ML-r2SCAN meta-GGA gives the scandium nickel arsenide Sc2NiAs in Pmmn, No. 59 an interband ε2 (1.5 eV) of 17.1.
ML-DD-r²SCANH with spin-orbit coupling predicts that the copper indium chromium oxide CuInCr2O8 in C2/c, No. 15 has an excess of the least direct gap over the band gap by DD-r2SCANH of 0.067 eV.
ML-r2SCAN meta-GGA gives Si3Ca13 in Amm2, No. 38 an elastic constant (C44) of 16.2 GPa.
ML-r²SCAN+rVV10 gives the sodium indium tin selenide NaInSnSe4 in I-4, No. 82 a hole density of states mass of 2.48 m_e.
ML-r²SCAN+rVV10 and r²SCAN gives the yttrium bismuth selenide Y4Bi2Se9 in P6_3/mmc, No. 194 an electron polaron mass of 0.98 m_e.
ML-r2SCAN meta-GGA predicts that Sm3Si2O in C2/c, No. 15 has a sunlight absorbed by an opaque piece of 56.1 %.
ML-HSE06 hybrid DFT predicts that VO(NO4) in P4/n has a birefringence of 0.313.
ML-HSEsol gives Tc3GaCu2Sn3 intermetallic in Pmmn, No. 59 a predicted band gap with spin-orbit coupling of 0.35 eV.